Estimates for ideal, clean interfaces

[surrogate r2SCAN+rVV10] P21/m MoTe2(001) on Cmcm CaSO4(100) (remark: this method failed a lab check: work of separation): separation work = 0.24 J/m^2
[surrogate r2SCAN+rVV10] Pbam Ru5Si3(110) on P4/nmm LaCuOS(102) (remark: this method failed a lab check: work of separation): separation work = 1.98 J/m^2
[surrogate r2SCAN+rVV10] I-4 Zr3Te(110) on I41/amd Sn(100): separation work = 3.15 J/m^2
[surrogate r2SCAN+rVV10] Cmc21 Al4CO4(010) on I41/amd LuPO4(110): separation work = 1.26 J/m^2
[surrogate r2SCAN+rVV10] P63/mmc NiAs(10-10) on P-6m2 NbN(10-12): separation work = 3.3 J/m^2
[surrogate r2SCAN+rVV10] Fd-3m LaRu2(111) on Fm-3m Li3Sb(111) (remark: this method failed a lab check: work of separation): separation work = 1.61 J/m^2
[surrogate r2SCAN+rVV10] Im-3m W(110) on Fm-3m HfB12(111): separation work = 6.66 J/m^2
[surrogate r2SCAN+rVV10] Pnma Ni2Si(100) on Cmc21 Gd3GaO6(110) (remark: this method failed a lab check: work of separation): separation work = 1.4 J/m^2
[surrogate r2SCAN+rVV10] Fm-3m Tl2PtCl6(111) on Fm-3m CaF2(111): separation work = 0.31 J/m^2
[surrogate r2SCAN+rVV10] C2/m CoGe(100) on R-3m YOF(01-12) (remark: this method failed a lab check: work of separation): separation work = 0.85 J/m^2
[surrogate r2SCAN+rVV10] CoAl(110)/Pb-terminated tetragonal perovskite-type PbTiO3(100) interface (remark: this method failed a lab check: a work of adhesion's change between two substrates): ideal work of separation (W_sep) = 1.32 J/m^2
[surrogate r2SCAN+rVV10] P6/mmm YCu5(10-10) on Im-3m Fe(100): separation work = 2.94 J/m^2